Approximate values: calculated results with some random noise added.

The approximate HSE06 + SOC prediction for the impurity segregation energy from the bulk of P for Ge in the film (site 3, with 4 Ti and 2 Si as neighbours) at a contact of amorphous Ti0.33(Si,Ge)0.67 on Si0.5Ge0.5, sample 3 is -0.89 eV.
When P substituting for Si in plane 3 (site 4, 4 Si neighbors) at the a-Ti0.50Si0.50/Si interface, wide sample 5 is treated with approximate HSE06 + SOC, the impurity segregation energy from the bulk is -0.70 eV.
The approximate HSE06 (Ansatz, unrelaxed) impurity segregation energy from the bulk for P substituting for Si in plane 2 (site 4, 4 Si neighbors) at the a-Pt0.50Si0.50/Si interface, sample 2 is -1.04 eV.
Note that the approximate r²SCAN (Ansatz, on VASP's structure, k points: 4, spin orbit: False) impurity segregation energy from the bulk for Sb substituting for Si in plane 2 (site 1, 4 Si neighbors) at the a-Ni0.50Si0.50/Si interface, sample 3 is about -0.80 eV.
Method: approximate r²SCAN (VASP, relaxed, spin orbit: False); property: impurity segregation energy from the bulk; structure: In for Si in plane 2 (site 1, with 1 Ti and 4 Si as neighbours) at a contact of amorphous Ti0.50Si0.50 on Si, sample 3; value: -1.18 eV.
For a substitutional gallium impurity at the a-Ti0.50(Si,Ge)0.50-on-Si0.5Ge0.5 contact (sample 17, atomic plane 3, Si site 1, first shell of 3 Ge and 1 Si), the approximate r²SCAN (VASP, relaxed, k points: 4) impurity segregation energy from the bulk is about -0.2 eV.
Evaluating the impurity segregation energy from the bulk for phosphorus incorporated in the film on the silicon site surrounded by 1 titanium and 3 silicon atoms (site 1) in sample 4 of silicon contacted with amorphous Ti0.50Si0.50 with approximate HSE06 (VASP, unrelaxed, k points: 2) gives about -0.91 eV.
The impurity segregation energy from the bulk obtained with approximate HSE06 + SOC for the Al dopant occupying Si site 4 in plane 3 of an amorphous Ti0.50Si0.50 contact to Si (1 Ti and 4 Si nearest neighbors, sample 1) is -1.43 eV.
Using approximate r²SCAN (VASP, relaxed, spin orbit: False), we find that the impurity segregation energy from the bulk for Sn substituting for Si in plane 3 (site 1, 4 Si neighbors) at the a-Hf0.50Si0.50/Si interface, sample 3 is about -0.2 eV.
The short answer is that the approximate r²SCAN (VASP, unrelaxed, k points: 4) impurity segregation energy from the bulk for Ga in a void of the film (site 2, with 1 Ti and 5 Ge as neighbours) at a contact of amorphous Ti0.50Ge0.50 on Ge, sample 1 is about 1.0 eV.
In the case of Sb for Si in plane 2 (site 1, with 4 Si as neighbours) at a contact of amorphous Mo0.33Si0.67 on Si, sample 4, the impurity segregation energy from the bulk from approximate r²SCAN (VASP, relaxed, force limit: 0.01, spin orbit: False) is -0.73 eV.
Based on approximate HSE06 + SOC, the impurity segregation energy from the bulk for carbon incorporated in the film on the germanium site surrounded by 1 nickel and 3 germanium atoms (site 3) in sample 1 of germanium contacted with amorphous Ni0.50Ge0.50 is estimated at about -0.72 eV.
